| Compound | Symmetry | Theory | Reflectance (650 nm) [%] |
|---|---|---|---|
| Nb2Cu2IrOs2Au | Pmmm | ML-r2SCAN | 60.7 |
| tetragonal Ca$_{2}$MgPN | P4/mmm | ML-r2SCAN | 24.9 |
| triclinic Ni$_{2}$Ir$_{13}$ | P$\bar{1}$ | ML-r2SCAN | 76.4 |
| orthorhombic Co$_{13}$Ni$_{2}$ | Cmmm | ML-r2SCAN | 64.9 |
| orthorhombic Ca$_{3}$Ta$_{2}$Ga$_{12}$Bi$_{6}$ | Ima2 | ML-r2SCAN | 59.9 |
| Hf2Pt | P-1 | ML-r2SCAN | 56.5 |
| tetragonal Ag$_{3}$Pt$_{12}$Ga | P4$_{2}$/mmc | ML-r2SCAN | 72.4 |
| CaLa2Ir | R-3m | ML-r2SCAN | 58.5 |
| tetragonal La$_{3}$Y$_{8}$Zn$_{5}$Ge$_{3}$Ir$_{4}$ | P4/mmm | ML-r2SCAN | 51.7 |
| Ba2AuGe | Cmcm | ML-r2SCAN | 43.5 |
| orthorhombic Ag$_{2}$AlIn$_{2}$ | Amm2 | ML-r2SCAN | 77.9 |
| monoclinic Ba$_{2}$Ge$_{2}$Ti | C2/m | ML-r2SCAN | 41.1 |